Ag1 Fe2 Ir6 (P$\bar{1}$) by ML-DFT (r2SCAN) => slope of ln(magnetic moment) vs. ln(volume) 0.81
Co5Zn (Cmmm) by ML-DFT (r2SCAN) => slope of ln(magnetic moment) vs. ln(volume) 0.47